Estimates, from a fitted model

For each compound: ML-estimated ΔH_f [eV per atom]; ML-estimated mean atomic volume [Å³]; ML-estimated bulk modulus [GPa]; ML-estimated shear modulus [gigapascals]; ML-estimated Debye temperature [K]
SrNd2NiS5 = -1.93 21.9 69 36 280
BaPClO3 = -2.98 17.10 51 25 310
LaErO2F2 = -4.23 14.52 130 62 390
Ge2Br2O = -0.89 25.9 15 9 160
Ce3CI5 (P-1, no. 2) = -1.51 36.1 23 12 140
Lu2Tb6P2O17 = -3.68 13.02 160 68 420
Ni0.513Fe2.462O1.6C2.4 = -0.44 10.24 140 60 480
B4.222As0.06N0.94 = -0.43 7.45 200 200 1300
H5N4RbSr6 = -0.73 18.27 45 26 300
TlO3 = -0.38 13.35 78 26 230
Ru3Pb = 0.29 15.49 210 64 250
Au3F4 = -0.75 16.09 35 11 150
In0.05Ga0.95Sb = -0.21 28.8 55 32 260
Br2O5 = 0.03 15.94 17 11 220
zirconium tetraiodide (ZrI4) = -1.01 41.2 11 6.7 110
DyFO = -4.22 13.18 140 72 400